ML-HSE06 + spin-orbit coupling predicts that Si/Si0.5Ge0.4375Sn0.0625 on Si0.25Ge0.75(001) (remark: this method failed a lab check) has a barrier height for electrons going from Si to Si$_{0.5}$Ge$_{0.4375}$Sn$_{0.0625}$ of 0.53 eV. ML-HSE06 + spin-orbit coupling predicts that the InAlP (In content 12.5%)/AlGaAs (Al content 25%) heterojunction on GaAs(001) (remark: this method failed a lab check) has a barrier height for electrons going from In$_{0.125}$Al$_{0.875}$P to Al$_{0.25}$Ga$_{0.75}$As of 0.39 eV. ML-HSE06 + spin-orbit coupling predicts that Si0.5Ge0.5/Si0.78125Ge0.15625Sn0.0625 on Si0.5Ge0.5(001) (remark: this method failed a lab check) has a barrier height for electrons going from Si$_{0.5}$Ge$_{0.5}$ to Si$_{0.78125}$Ge$_{0.15625}$Sn$_{0.0625}$ of -0.17 eV. ML-HSE06 + spin-orbit coupling gives the In$_{0.5}$Al$_{0.1875}$Ga$_{0.3125}$As/InAlP (In content 75%) heterojunction on GaAs(110) (remark: this method failed a lab check) a barrier height for electrons going from In$_{0.5}$Al$_{0.1875}$Ga$_{0.3125}$As to In$_{0.75}$Al$_{0.25}$P of 0.31 eV. ML-HSE06 + spin-orbit coupling gives the In$_{0.375}$Al$_{0.625}$As$_{0.375}$Sb$_{0.625}$/HgZnSe (Hg content 31.25%) heterojunction on In$_{0.6875}$Ga$_{0.3125}$As(001) (remark: this method failed a lab check) a barrier height for electrons going from In$_{0.375}$Al$_{0.625}$As$_{0.375}$Sb$_{0.625}$ to Hg$_{0.3125}$Zn$_{0.6875}$Se of -0.99 eV. ML-HSE06 + spin-orbit coupling gives the Ge/SiGe (Ge content 96.875%) heterojunction on GaAs(110) (remark: this method failed a lab check) a barrier height for electrons going from Ge to Si$_{0.03125}$Ge$_{0.96875}$ of -0.01 eV. ML-HSE06 + spin-orbit coupling predicts that Al0.375Ga0.625N/Mg0.375Cd0.25Zn0.375O on AlN(0001) (remark: this method failed a lab check) has a barrier height for electrons going from Al$_{0.375}$Ga$_{0.625}$N to Mg$_{0.375}$Cd$_{0.25}$Zn$_{0.375}$O of -1.00 eV. ML-HSE06 + spin-orbit coupling predicts that the GaSb/InAlAs (In content 43.75%) heterojunction on InAs(001) (remark: this method failed a lab check) has a barrier height for electrons going from GaSb to In$_{0.4375}$Al$_{0.5625}$As of -0.26 eV. ML-HSE06 + spin-orbit coupling gives the SiGe (Ge content 21.875%)/Ge heterojunction on InP(001) (remark: this method failed a lab check) a barrier height for electrons going from Si$_{0.78125}$Ge$_{0.21875}$ to Ge of 0.31 eV. ML-HSE06 + spin-orbit coupling gives Zn0.5Cd0.5Te/AlSb on AlP(110) (remark: this method failed a lab check) a barrier height for electrons going from Zn$_{0.5}$Cd$_{0.5}$Te to AlSb of -0.08 eV. ML-HSE06 + spin-orbit coupling gives the GaSb/InAlP (In content 81.25%) heterojunction on In$_{0.625}$Al$_{0.375}$As(001) (remark: this method failed a lab check) a barrier height for electrons going from GaSb to In$_{0.8125}$Al$_{0.1875}$P of -0.33 eV. ML-HSE06 + spin-orbit coupling gives the In$_{0.125}$Al$_{0.875}$As$_{0.5}$Sb$_{0.5}$/In$_{0.25}$Al$_{0.75}$As$_{0.625}$P$_{0.375}$ heterojunction on InP(001) (remark: this method failed a lab check) a barrier height for electrons going from In$_{0.125}$Al$_{0.875}$As$_{0.5}$Sb$_{0.5}$ to In$_{0.25}$Al$_{0.75}$As$_{0.625}$P$_{0.375}$ of -0.30 eV. ML-HSE06 + spin-orbit coupling gives In0.25Al0.1875Ga0.5625P/Al0.3125Ga0.6875Sb on InAs(001) (remark: this method failed a lab check) a barrier height for electrons going from In$_{0.25}$Al$_{0.1875}$Ga$_{0.5625}$P to Al$_{0.3125}$Ga$_{0.6875}$Sb of 0.66 eV. ML-HSE06 + spin-orbit coupling gives the In$_{0.4375}$Al$_{0.25}$Ga$_{0.3125}$As$_{0.4375}$Sb$_{0.5625}$/GaSb heterojunction on GaAs(001) (remark: this method failed a lab check) a barrier height for electrons going from In$_{0.4375}$Al$_{0.25}$Ga$_{0.3125}$As$_{0.4375}$Sb$_{0.5625}$ to GaSb of 0.19 eV. ML-HSE06 + spin-orbit coupling gives the ZnSTe (Te content 50%)/In$_{0.25}$Al$_{0.25}$Ga$_{0.5}$P heterojunction on ZnSe(001) (remark: this method failed a lab check) a barrier height for electrons going from ZnS$_{0.5}$Te$_{0.5}$ to In$_{0.25}$Al$_{0.25}$Ga$_{0.5}$P of -0.23 eV. ML-HSE06 + spin-orbit coupling gives the GaSb/In$_{0.1875}$Al$_{0.8125}$As$_{0.4375}$Sb$_{0.5625}$ heterojunction on InP(001) (remark: this method failed a lab check) a barrier height for electrons going from GaSb to In$_{0.1875}$Al$_{0.8125}$As$_{0.4375}$Sb$_{0.5625}$ of 0.02 eV. ML-HSE06 + spin-orbit coupling gives In0.6875Al0.3125As/InAs on AlAs0.125Sb0.875(001) (remark: this method failed a lab check) a barrier height for electrons going from In$_{0.6875}$Al$_{0.3125}$As to InAs of -0.39 eV. ML-HSE06 + spin-orbit coupling predicts that the InAs/In$_{0.8125}$Ga$_{0.1875}$As$_{0.625}$P$_{0.375}$ heterojunction on InP(001) (remark: this method failed a lab check) has a barrier height for electrons going from InAs to In$_{0.8125}$Ga$_{0.1875}$As$_{0.625}$P$_{0.375}$ of 0.22 eV. ML-HSE06 + spin-orbit coupling predicts that In0.1875Al0.125Ga0.6875N/In0.1875Al0.8125N on Al0.0625Ga0.9375N(0001) (remark: this method failed a lab check) has a barrier height for electrons going from In$_{0.1875}$Al$_{0.125}$Ga$_{0.6875}$N to In$_{0.1875}$Al$_{0.8125}$N of 0.71 eV. ML-HSE06 + spin-orbit coupling gives the MgSSe (Se content 6.25%)/In$_{0.0625}$Al$_{0.1875}$Ga$_{0.75}$As$_{0.875}$Sb$_{0.125}$ heterojunction on ZnS$_{0.8125}$Te$_{0.1875}$(001) (remark: this method failed a lab check) a barrier height for electrons going from MgS$_{0.9375}$Se$_{0.0625}$ to In$_{0.0625}$Al$_{0.1875}$Ga$_{0.75}$As$_{0.875}$Sb$_{0.125}$ of -0.35 eV. ML-HSE06 + spin-orbit coupling gives Al0.875Ga0.125N/In0.375Al0.625N on In0.1875Ga0.8125N(0001) (remark: this method failed a lab check) a barrier height for electrons going from Al$_{0.875}$Ga$_{0.125}$N to In$_{0.375}$Al$_{0.625}$N of -1.26 eV. ML-HSE06 + spin-orbit coupling gives the AlGaSb (Al content 62.5%)/In$_{0.1875}$Al$_{0.8125}$As$_{0.75}$Sb$_{0.25}$ heterojunction on InAs(110) (remark: this method failed a lab check) a barrier height for electrons going from Al$_{0.625}$Ga$_{0.375}$Sb to In$_{0.1875}$Al$_{0.8125}$As$_{0.75}$Sb$_{0.25}$ of -0.41 eV. ML-HSE06 + spin-orbit coupling predicts that the InGaAs (In content 12.5%)/InGaAs (In content 18.75%) heterojunction on GaAs(110) (remark: this method failed a lab check) has a barrier height for electrons going from In$_{0.125}$Ga$_{0.875}$As to In$_{0.1875}$Ga$_{0.8125}$As of -0.04 eV. ML-HSE06 + spin-orbit coupling predicts that the InAs/InAlAs (In content 50%) heterojunction on AlAs$_{0.5}$Sb$_{0.5}$(001) (remark: this method failed a lab check) has a barrier height for electrons going from InAs to In$_{0.5}$Al$_{0.5}$As of 0.69 eV.